ML-r2SCAN meta-GGA gives the v_Hf^0 defect in orthorhombic LaHfAl2Ni5Ag (Pmmm, no. 47) (Hf-rich growth conditions) a defect formation energy of 3.55 eV. ML-r2SCAN meta-GGA gives the v_S^0 defect in trigonal Hf4Be3S3N (P312, no. 149) (S-rich growth conditions) a defect formation energy of 3.98 eV. ML-r2SCAN meta-GGA predicts that the v_B^0 defect in hexagonal Nb3Mn3GeSiB (P-6, no. 174) (B-rich growth conditions) has a defect formation energy of 1.97 eV. ML-r2SCAN meta-GGA predicts that the v_Pt^0 defect in orthorhombic La3Pt2Au (Pnma, no. 62) (Pt-rich growth conditions) has a defect formation energy of 2.61 eV. ML-r2SCAN meta-GGA predicts that the v_Au^0 defect in tetragonal CuAu5Zn4 (P4/mmm, no. 123) (Au-rich growth conditions) has a defect formation energy of 0.43 eV. ML-r2SCAN meta-GGA predicts that the Va_Sn^0 defect in tetragonal SnV4Se8 (I-4m2, no. 119) (Sn-rich growth conditions) has a defect formation energy of 1.29 eV. ML-r2SCAN meta-GGA predicts that the v_Mn^0 defect in tetragonal ScMn2 (I4/mmm, no. 139) (Mn-rich growth conditions) has a defect formation energy of 1.41 eV. ML-r2SCAN meta-GGA gives the v_Sn^0 defect in hexagonal Hf5Sn3 (P6_3/mcm, no. 193) (Sn-rich growth conditions) a defect formation energy of 3.74 eV. ML-r2SCAN meta-GGA gives the v_O^0 defect in trigonal Na2InGaO4 (P-3m1, no. 164) (O-rich growth conditions) a defect formation energy of 4.68 eV. ML-r2SCAN meta-GGA gives the v_B^0 defect in monoclinic Hf2Ti3BN4 (C2/m, no. 12) (B-rich growth conditions) a defect formation energy of 1.16 eV. ML-r2SCANh gives the v_Au^0 defect in tetragonal Cs4AuSn3 (I-4, no. 82) (Au-rich growth conditions) a defect formation energy of 1.18 eV. ML-r2SCAN meta-GGA gives a neutral Bi vacancy in BiSb7Se19 (P-6c2) (Bi-rich) a defect formation energy of 2.48 eV. ML-r2SCAN meta-GGA predicts that the v_O^0 defect in triclinic La4MgCu4Pt2O11 (P1, no. 1) (O-rich growth conditions) has a defect formation energy of 3.00 eV. ML-r2SCAN+U predicts that the v_Ca^0 defect in triclinic CaNbO3 (P1, no. 1) (Ca-rich growth conditions) has a defect formation energy of 2.88 eV. ML-r2SCAN meta-GGA gives the v_Mg^0 defect in orthorhombic Mg2Ir3Ru5 (Ibam, no. 72) (Mg-rich growth conditions) a defect formation energy of 2.58 eV. ML-r2SCAN meta-GGA predicts that a neutral Al vacancy in NbCuZnAl (Pmmm) (Al-rich) has a defect formation energy of 3.11 eV. ML-r2SCAN meta-GGA predicts that the v_Ga^0 defect in cubic Sc2LiGa (Fm-3m, no. 225) (Ga-rich growth conditions) has a defect formation energy of 3.33 eV. ML-r2SCAN meta-GGA gives the v_O^0 defect in tetragonal TiSn4O10 (P-42_1m, no. 113) (O-rich growth conditions) a defect formation energy of 4.06 eV. ML-r2SCAN meta-GGA gives the v_O^0 defect in orthorhombic K2NiO2 (Ama2, no. 40) (O-rich growth conditions) a defect formation energy of 3.93 eV. ML-r2SCAN meta-GGA gives the v_O^0 defect in orthorhombic bilayer calcium ruthenate (Ccce, no. 68) (O-rich growth conditions) a defect formation energy of 3.82 eV. ML-r2SCAN+U predicts that the v_Nb^0 defect in orthorhombic niobium pentoxide (Pmmn, no. 59) (Nb-rich growth conditions) has a defect formation energy of 13.08 eV. ML-r2SCAN meta-GGA predicts that a neutral Si vacancy in U2Mn3Si5 (P4/mnc) (Si-rich) has a defect formation energy of 1.86 eV. ML-r2SCAN meta-GGA predicts that the v_N^0 defect in cubic Ti4Fe2N (Fd-3m, no. 227) (N-rich growth conditions) has a defect formation energy of 4.49 eV. ML-r2SCAN meta-GGA gives a neutral Si vacancy in Lu2Nb4Si5 (Ibam) (Si-rich) a defect formation energy of 2.86 eV. ML-r2SCAN+rVV10 predicts that a neutral Ag vacancy in AgBe2GaS4 (Pmn21) (Ag-rich) has a defect formation energy of 1.42 eV. ML-r2SCAN+rVV10 gives the v_Te^0 defect in tetragonal Ag2CdTiTe4 (I-4, no. 82) (Te-rich growth conditions) a defect formation energy of 2.44 eV. ML-r2SCAN meta-GGA predicts that the v_Ru^0 defect in tetragonal TbNbRu2 (P4/mmm, no. 123) (Ru-rich growth conditions) has a defect formation energy of 1.40 eV. ML-r2SCAN meta-GGA predicts that the v_Cd^0 defect in orthorhombic CsLaCdTe3 (Cmcm, no. 63) (Cd-rich growth conditions) has a defect formation energy of 2.46 eV. ML-r2SCAN+U gives the v_K^0 defect in tetragonal K6Cr2Mo4O21 (I4_1, no. 80) (K-rich growth conditions) a defect formation energy of 5.64 eV. ML-r2SCAN meta-GGA predicts that the v_C^0 defect in monoclinic Sr4Ni3C5 (C2/m, no. 12) (C-rich growth conditions) has a defect formation energy of 1.95 eV. ML-r2SCAN meta-GGA gives the v_Ru^0 defect in tetragonal Zr2Ru3Zn (P4/mmm, no. 123) (Ru-rich growth conditions) a defect formation energy of 1.31 eV. ML-r2SCAN meta-GGA gives the v_O^0 defect in cubic scandium pyrogermanate (Fd-3m, no. 227) (O-rich growth conditions) a defect formation energy of 4.93 eV.